Machine-learning estimates for real and hypothetical materials (not calculations).

crystal, space group, functional, result
SrCuSnTe₃, Cc, ML-r2SCAN+rVV10, estimated band gap 0.00 eV
RbBi₂SbO₆, Pa3̄, ML-r2SCAN+U, E_f -1.56 eV/atom